Output of a DFT surrogate for materials that may not exist:

We ran ML-DFT-r2SCAN on a (312)-oriented surface of Tb3Mg3TiAlV7Si2 in Cmc21 and found that its surface energy is 1.51 J/m2.

When the Re(0001)/BN(0001) (layered boron nitride type) interface is calculated with ML-r²SCAN+rVV10 with HSE06 band edges, the electron barrier is 2.82 eV.

When the Ga0.9375In0.0625Sb/InP interface, coherently strained to (001)-oriented In0.625Al0.375Sb is calculated with ML-HSE06 + spin-orbit coupling (remark: this method failed a lab check), the hole barrier from the first layer into the second is 0.64 eV.

We ran ML-vdW-DF3-opt2 on tetragonal LaBiOS2 and found that its predicted band gap is 0.72 eV.

When La2RuPt3Si4 (lanthanum ruthenium platinum silicide) in P-4m2 is calculated with ML-DFT-r2SCAN, the plasma frequency is 3.66 eV.

We ran ML-r²SCAN+rVV10 on monolayer HfSe2 on Ir(100) and found that its unrelaxed work of separation is 1.54 J/m².

We ran ML-DFT-HSE06 on RbSbO3 in Fd-3m and found that its predicted band gap is 2.81 eV.

We ran ML-DFT-r2SCAN on CsSc3O5 (cesium scandium oxide) in Pmmm and found that its shear modulus is 42.8 GPa.

We ran an ML model of a dielectric-dependent hybrid + spin-orbit coupling on the β-AlGa0.75In0.25O3/β-Al0.5In0.25Ga1.25O3 interface, coherently strained to (−201)-oriented β-Al0.75In0.5Ga0.75O3 (remark: this method failed a lab check) and found that its electron barrier from the first layer into the second is -0.33 eV.

We ran ML-r²SCAN+rVV10 on amorphous 53.2SiO2·31.2SrO·15.6Ta2O5 (remark: a learned potential made the glass) and found that its Young's modulus is 66 GPa.

When Cd diffusion via vacancies in CaCdZn2S4 (calcium cadmium zinc sulfide) in I-42m (ion charge: 1, path: the easiest) is calculated with ML-r²SCAN on a learned potential's paths, the migration barrier is 0.82 eV.

When 1L-SnSe in contact with Nb(110) is calculated with ML-r²SCAN+rVV10 with HSE06 band edges (remark: this method failed a lab check), the electron barrier is 0.73 eV.

When Pnma Sb2Se3(101) on F-43m CdS(110) is calculated with ML-r²SCAN+rVV10 (remark: this method failed a lab check), the work of separation is 0.31 J/m².

When a (11-1)-oriented surface of Ga2Ge2O7 in C2/c (from the bulk band edges) is calculated with ML-DFT-HSE06, the ionization energy is 9.32 eV.

When LiGa3Ni2SnRh in Fm-3m is calculated with ML-DFT-r2SCAN, the shear modulus is 42.1 GPa.

We ran ML-DFT-r2SCAN on crystalline HfNbN2 on amorphous Al2O3 with 2 O/nm² between them (remark: a learned potential made the glass; this method failed a lab check) and found that its effective work function is 4.12 eV.

When a (110)-oriented surface of lanthanum copper oxide in P4/ncc is calculated with ML-r²SCAN+U+rVV10, the ionization energy is 3.99 eV.

When amorphous Zn43Te37Si20 oxide is calculated with ML-r²SCAN+rVV10 (remark: a learned potential made the glass), the density is 4.88 g/cm³.

We ran ML-r²SCAN, quasi-harmonic to first order on Lu2CuC2 in I4/mmm and found that its mean linear thermal expansion at 300 K by r2SCAN is 8.3 10⁻⁶/K.

We ran ML-DFT-r2SCAN on CaBe2Ge2-type ThCo2P2 and found that its formation energy is -1.04 eV/atom.

We ran ML-DFT-HSE06 on NaCaB5O9 in P21/c and found that its electronic permittivity is 2.46.

We ran ML-r²SCAN and r²SCAN+rVV10 on Bi2PdS5 (bismuth palladium sulfide) in P-3m1 and found that its electronic permittivity is 17.4.

When Pb dissolved in Ag at 700 K is calculated with ML-DFT-r2SCAN, the free energy of segregation to grain boundaries is -0.29 eV.

We ran ML-DFT-r2SCAN on amorphous 59.9TiO2·27.1HfO2·13Ta2O5 (remark: a learned potential made the glass) and found that its static dielectric constant is 23.8.

We ran ML-r²SCAN+rVV10 on the (0001) surface of K4ThPu3S8 in R-3m and found that its surface energy is 0.55 J/m2.

We ran ML-RPBE on a (011)-oriented surface of CuMnTiS4 (copper manganese titanium sulfide) in Imma and found that its adsorption energy of N by RPBE is 1.17 eV.

When Tl2TiS3 (thallium titanium sulfide) in C2/c is calculated with ML-r²SCAN+rVV10, the formation energy is -0.99 eV/atom.

We ran ML-DFT-r2SCAN on crystalline Cu on a-ZrO2 (remark: a learned potential made the glass; this method failed a lab check) and found that its effective work function is 4.18 eV.

When K2Mn3Te14Pd5 in F-43m is calculated with ML-DFT-r2SCAN, the plasma energy in r2SCAN is 1.71 eV.

We ran ML-r²SCAN with HSE06 band edges on the AlP(110)–NbNi3 interface (remark: this method failed a lab check) and found that its electron barrier is 0.72 eV.

We ran ML-r²SCAN+D3 on a-Ge40Si21Se39 (remark: a learned potential made the glass) and found that its formation energy is -0.09 eV/atom.

When Mg on In's site in InP in F-43m is calculated with ML-DD-RSH-CAM (remark: further charges may be stable), the transition level above valence band (0/-1) is 0.02 eV.